Estimated by a model fitted to DFT

[ML-predicted r2SCAN+rVV10] P6/mmm yttrium diboride (11-20)/R32 nickel subsulfide (01-12): work of separation (WoS) = 4.04 J m⁻²
[ML-predicted r2SCAN+rVV10] sodium(110)/disilicon dinitride oxide (010) (sinoite type) interface (remark: this method failed its lab check): interfacial cleavage energy = 1.41 J m⁻²
[ML-predicted r2SCAN+rVV10] Pm-3m strontium titanate (100)/I4_1/amd BaCu2O2(001): work of separation (WoS) = 2.58 J m⁻²
[ML-predicted r2SCAN+rVV10] I4_1/amd tin(110)/P-6m2 tungsten mononitride (10-10): work of separation (WoS) = 0.87 J m⁻²
[ML-predicted r2SCAN+rVV10] Fm-3m InTe(110) on Cc Cu2GeS3(010) (remark: this method failed a lab check: work of separation): work of separation (WoS) = 0.67 J m⁻²
[ML-predicted r2SCAN+rVV10] Cmcm vanadium monoboride (010)/Pnma Ru2Si(010): work of separation (WoS) = 5.43 J m⁻²
[ML-predicted r2SCAN+rVV10] P6_422 tantalum disilicide (0001)/P6/mmm ytterbium disilicide (11-20): work of separation (WoS) = 2.37 J m⁻²
[ML-predicted r2SCAN+rVV10] Fm-3m Pb(100) on Fdd2 Y3Ge5(011): work of separation (WoS) = 1.09 J m⁻²
[ML-predicted r2SCAN+rVV10] Fm-3m Co(110) on R-3m Ge4As2Te7(0001) (remark: this method failed a lab check: work of separation): work of separation (WoS) = 1.76 J m⁻²
[ML-predicted r2SCAN+rVV10] Fm-3m neodymium monosulfide (100)/Pnma ZrPtGe(001): work of separation (WoS) = 1.95 J m⁻²
[ML-predicted r2SCAN+rVV10] Fm-3m actinium dihydride (111)/Pnma titanium monoboride (001): work of separation (WoS) = 1.91 J m⁻²
[ML-predicted r2SCAN+rVV10] I4_1/amd yttrium disilicide (001)/I4/mcm dihafnium silicide (211): work of separation (WoS) = 3.09 J m⁻²
[ML-predicted r2SCAN+rVV10] Pnma dicobalt silicide (100)/I4_1/amd molybdenum monoboride (001): work of separation (WoS) = 5.24 J m⁻²
[ML-predicted r2SCAN+rVV10] P4_2/nmc hafnium oxide (001)/R-3m sodium yttrium sulfide (10-14): work of separation (WoS) = 0.75 J m⁻²
[ML-predicted r2SCAN+rVV10] P63/mmc NiSb(10-10) on Pnma PdSi(011): work of separation (WoS) = 1.54 J m⁻²
[ML-predicted r2SCAN+rVV10] Ccce AuSn4(010) on Pm-3m SrZrO3(100) (remark: this method failed a lab check: work of separation): work of separation (WoS) = 0.77 J m⁻²